Estimated by a model fitted to DFT

Ru(10-11)/Mg2Si(110) junction; ML-r²SCAN+rVV10 (remark: this method failed a lab check: work of separation); work of separation: 3.43 J/m²
Y4C5(010)/Mg2Si(110) junction; ML-r²SCAN+rVV10 (remark: this method failed a lab check: work of separation); work of separation: 1.83 J/m²
F-43m BP(111)B on R-3m AgScO2(0001); ML-r²SCAN+rVV10; work of separation: 1.87 J/m²
Cr3C(001)/Fe2B(101) junction; ML-r²SCAN+rVV10; work of separation: 5.69 J/m²
Rb2PtCl6(111)/BiPO4(0001) junction; ML-r²SCAN+rVV10; work of separation: 0.4 J/m²
Pt3Si(10-1)/BaSiN2(010) junction; ML-r²SCAN+rVV10 (remark: this method failed a lab check: work of separation); work of separation: 1.7 J/m²
P4/mbm V3B2(110) on P-6m2 TaN(10-11); ML-r²SCAN+rVV10; work of separation: 5.75 J/m²
Ta2N(0001)/CaTe(100) junction; ML-r²SCAN+rVV10 (remark: this method failed a lab check: work of separation); work of separation: 1.61 J/m²
Co2FeGa(100)/NdCd(110) junction; ML-r²SCAN+rVV10; work of separation: 3.01 J/m²
Ag(111)/Co2MnAl(100) junction; ML-r²SCAN+rVV10; work of separation: 2.77 J/m²
BaNbO3(100)/SrTl(111) junction; ML-r²SCAN+rVV10; work of separation: 1.64 J/m²
NbAs(001)/Zr3Te(100) junction; ML-r²SCAN+rVV10; work of separation: 3.01 J/m²
TaB(010)/hexagonal GaN(10-10) junction; ML-r²SCAN+rVV10 (remark: this method failed a lab check: work of separation); work of separation: 3.62 J/m²
Zn2V2O7(110)/Ca2ZnN2(110) junction; ML-r²SCAN+rVV10; work of separation: 1.07 J/m²
Nb3B4(001)/MgAg(100) junction; ML-r²SCAN+rVV10; work of separation: 3.49 J/m²
Sr2Nb2O7(010)/AlGaAs2(100) [zincblende (110)] junction; ML-r²SCAN+rVV10; work of separation: 1.28 J/m²